Surrogate-model predictions for real and hypothetical materials:

Calculations on InGaAs2(110) with a TaPd2 overlayer with ML-DFT (r2SCAN) yield an interface energy of 0.59 J/m².
With ML-DFT (r2SCAN), we obtain for Ga2AsP(110) with a ZrGe2 overlayer an interface energy of 0.60 J/m².
Calculations on Sc3Si5 on GaN(10-10) with ML-DFT (r2SCAN) yield an interface energy of 0.12 J/m².
Calculations on Y3Au2 on AlGaAs2(001) with ML-DFT (r2SCAN) yield an interface energy of -1.16 J/m².
Calculations on InP(110) with a Sc2Pt overlayer with ML-DFT (r2SCAN) yield an interface energy of -0.77 J/m².
With ML-DFT (r2SCAN), we obtain for AlGaN2(0001) with a PdIn overlayer an interface energy of 1.60 J/m².
Calculations on NiAl on Si(001), with segregated Au with ML-DFT (r2SCAN) yield an interface energy of 1.09 J/m².
Calculations on GaN(000-1) with a TiSi2 overlayer with ML-DFT (r2SCAN) yield an interface energy of 0.97 J/m².
With ML-DFT (r2SCAN), we obtain for BAs(001) with a WB overlayer an interface energy of 2.00 J/m².
With ML-DFT (r2SCAN), we obtain for PdH on Si(001), with segregated Ba an interface energy of -0.87 J/m².
Calculations on NbRh3 on AlGaN2(000-1) with ML-DFT (r2SCAN) yield an interface energy of 1.92 J/m².
With ML-DFT (r2SCAN), we obtain for Ga2AsSb(110) with a HfZn2 overlayer an interface energy of 0.52 J/m².